Estimated by a model fitted to DFT

[ML-estimated r2SCAN+rVV10] MoC(11-20) [P-6m2]/C(0001) [P6₃/mmc] junction: ideal work of separation = 0.73 J/m²
[ML-estimated r2SCAN+rVV10] BaS₃(100) [P-42₁m]/Y₂SiO₅(10-1) [C2/c] junction: ideal work of separation = 0.65 J/m²
[ML-estimated r2SCAN+rVV10] TiSi(110) [Pnma]/Zn₂SnO₄(100) [Imma] [spinel (110)] junction (remark: this method failed a lab check: work of separation): ideal work of separation = 2.03 J/m²
[ML-estimated r2SCAN+rVV10] BaMoO₃(100) [Pm-3m]/In₄Se₃(100) [Pnnm] junction (remark: this method failed a lab check: work of separation): ideal work of separation = 1.13 J/m²
[ML-estimated r2SCAN+rVV10] F-43m ZnSe(110) on F-43m BAs(110): ideal work of separation = 0.56 J/m²
[ML-estimated r2SCAN+rVV10] Na(100) [Im-3m]/Li₃TaO₄(001) [C2/c] junction (remark: this method failed a lab check: work of separation): ideal work of separation = 0.55 J/m²
[ML-estimated r2SCAN+rVV10] Sc₅Si₃(0001) [P6₃/mcm]/BaF₂(111) [Fm-3m] junction (remark: this method failed a lab check: work of separation): ideal work of separation = 1.29 J/m²
[ML-estimated r2SCAN+rVV10] Pt₃Ge₂(100) [Pnma]/Pt₂Si(101) [I4/mmm] junction: ideal work of separation = 2.87 J/m²
[ML-estimated r2SCAN+rVV10] Ir(111)/SrMoO₄(001) interface (remark: this method failed a lab check: a work of adhesion's change between two substrates): ideal work of separation = 0.83 J/m²
[ML-estimated r2SCAN+rVV10] TiRe(100) [Pm-3m]/CuGaSe₂(110) [I-42d] junction (remark: this method failed a lab check: work of separation): ideal work of separation = 2.62 J/m²
[ML-estimated r2SCAN+rVV10] Ru(0001) on V2C(110) (ζ-Fe2N structure) (remark: this method has passed no lab check, and failed one on pairs that react): ideal work of separation = 5.24 J/m²
[ML-estimated r2SCAN+rVV10] La₂Hf₂O₇(110) [Fd-3m]/GaSb(110) [F-43m] junction: ideal work of separation = 0.46 J/m²
[ML-estimated r2SCAN+rVV10] MoO₂(010) [P2₁/c]/Ni(100) [Fm-3m] junction: ideal work of separation = 2.12 J/m²
[ML-estimated r2SCAN+rVV10] GeO₂(10-10) [P3₁21]/RbLuO₂(0001) [R-3m] junction: ideal work of separation = 0.99 J/m²
[ML-estimated r2SCAN+rVV10] TiSi(001) [Pnma]/Ag(100) [Fm-3m] junction: ideal work of separation = 2.02 J/m²
[ML-estimated r2SCAN+rVV10] NiAl(110) [Pm-3m]/Pt₂Si(100) [I4/mmm] junction: ideal work of separation = 3.65 J/m²